Properties predicted by machine learning for possibly hypothetical materials.

ML-r2SCAN with HSE06 band edges run on orthorhombic TiSnS3 (Pnma), N_S defect, at the allowed chemical potentials that minimize its formation energy (remark: further charges may be stable) finished: defect formation energy of the 0 charge state for E_F at the valence band edge = 1.52 eV
ML-r2SCAN+rVV10 shifted to the HSE06 gap run on RbAgLaBr5 (C2/c) finished: ideal solar cell efficiency for a 0.5 μm thick absorber with direct absorption only = 0.0 %
ML-r2SCAN meta-GGA run on Ca2Mg3Ru (R-3m) finished: N(E_F) = 0.616 per eV per atom
ML-r2SCAN+U run on triclinic Ca4Ti3CuSn4F24 (P1), T/K = 300 finished: lattice thermal conductivity at a grain size of 100 nm = 0.88 W/m-K
ML-r2SCAN+rVV10 shifted to the HSE06 gap run on rhombohedral CdZn4Se4S (R3m) finished: linear absorption coefficient (direct transitions, 589 nm) = 0.4 per μm
ML-r2SCAN meta-GGA run on InGe5 (Immm) finished: minimum reflectance of the dip = 60.6 %
ML-r2SCAN meta-GGA run on tetragonal CrPd6In (P4/mmm) finished: cohesive energy per atom = 4.12 eV atom⁻¹
ML-r2SCAN meta-GGA run on tetragonal double perovskite barium holmium tantalate, T/K = 300 finished: thermal diffusivity α (lattice only) = 1.00 mm²/s
ML-r2SCAN meta-GGA run on hexagonal SrPdGa4 (P6_3/mmc) finished: N(E_F) = 0.300 per eV per atom
ML-r2SCAN+rVV10 with HSE06 band edges run on rhombohedral GeAs2O7 (R-3c), Ge_i defect, at the allowed chemical potentials that minimize its formation energy (remark: further charges may be stable) finished: defect formation energy of the +1 charge state for E_F at the valence band edge = 1.10 eV
ML-r2SCAN meta-GGA run on rhombohedral Hf6Zr12Zn4Ge19 (R3m) finished: 700–1350 nm absorption cross section per volume of a sphere in water in the small-particle limit = 4.79 μm²/μm³
ML-r2SCAN meta-GGA run on tetragonal La2MnIr4Ge3 (P-42m) finished: reflectance at 633 nm = 48.3 %